## CeNdAl₂O₆ (I4̄m2, no. 119)
ML-r²SCAN+U shifted to the HSE06 gap results
Abbe number V_d: 53

## Sc2Al6Te9As6O45 (C2/c)
ML-r²SCAN shifted to the HSE06 gap results
Abbe number V_d: 30

## Ca₃H₅F (Cmcm, no. 63)
ML-r²SCAN shifted to the HSE06 gap results
Abbe number V_d: 18

## Lu₂Mg₃Nb₂NiO₁₂ (P1, no. 1)
ML-r²SCAN shifted to the HSE06 gap results
Abbe number V_d: 32

## Si10H17N3SnS2 (P-1)
ML-r²SCAN+rVV10 shifted to the HSE06 gap results
Abbe number V_d: 14

## Na₂YScS₄ (P2/m, no. 10)
ML-r²SCAN shifted to the HSE06 gap results
Abbe number V_d: 13

## Si₅H₄O₂N₂ (P2₁/m, no. 11)
ML-r²SCAN+rVV10 shifted to the HSE06 gap results
Abbe number V_d: 25

## Y5O4(TeO3)2Cl3 (C2/m)
ML-r²SCAN shifted to the HSE06 gap results
Abbe number V_d: 34

## RbCo₄(TaO₄)₃ (Pnnm, no. 58)
ML-r²SCAN+U shifted to the HSE06 gap results
Abbe number V_d: 30

## C₈H₈Cl₂CuNO₂ (P1̄, no. 2)
ML-r²SCAN+rVV10 shifted to the HSE06 gap results
Abbe number V_d: 17

## Cs₅SbP₄Pt₂S₁₆ (P1̄, no. 2)
ML-r²SCAN+rVV10 shifted to the HSE06 gap results
Abbe number V_d: 13

## ZnCdGe₆Cl₁₆ (P2₁/c, no. 14)
ML-r²SCAN+U+rVV10 shifted to the HSE06 gap results
Abbe number V_d: 21

## barium titanium sulfide (R3m, no. 160)
ML-r²SCAN shifted to the HSE06 gap results
Abbe number V_d: 8

## H₈S₃N₃O₃ (P2₁/c, no. 14)
ML-r²SCAN+rVV10 shifted to the HSE06 gap results
Abbe number V_d: 31

## NaCdBr₃ (R3̄, no. 148)
ML-r²SCAN+rVV10 shifted to the HSE06 gap results
Abbe number V_d: 27

## K₃Cr(CN)₆ (P2₁/c, no. 14)
ML-r²SCAN shifted to the HSE06 gap results
Abbe number V_d: 39

## Na₄BeO₃ (Cc, no. 9)
ML-r²SCAN shifted to the HSE06 gap results
Abbe number V_d: 25

## BiMg₃O₂(SeO₃)₂Br (Pmmn, no. 59)
ML-r²SCAN+rVV10 shifted to the HSE06 gap results
Abbe number V_d: 32

## C22H14Br2F4N6O2Mg (C2)
ML-r²SCAN+rVV10 shifted to the HSE06 gap results
Abbe number V_d: 16

## CuAgPS2O2 (P-3m1)
ML-r²SCAN shifted to the HSE06 gap results
Abbe number V_d: 9

## AuAlF₆ (P1̄, no. 2)
ML-r²SCAN+rVV10 shifted to the HSE06 gap results
Abbe number V_d: 35

## K2SrTh2W6O24 (P-1)
ML-r²SCAN shifted to the HSE06 gap results
Abbe number V_d: 31

## C₃₁H₄₁ClCuMn₅O (P1, no. 1)
ML-r²SCAN+rVV10 shifted to the HSE06 gap results
Abbe number V_d: 23

## K4IBr2Cl (Pmn21)
ML-r²SCAN+rVV10 shifted to the HSE06 gap results
Abbe number V_d: 35